yttrium nickel cobalt oxide (Y2NiCoO6) in P2_1/c, no. 14
functional: ML-r²SCAN+U
E_form: -2.55 eV atom⁻¹

AgCdBSe3 in Cm
functional: ML-r²SCAN+rVV10
compression modulus: 55 GPa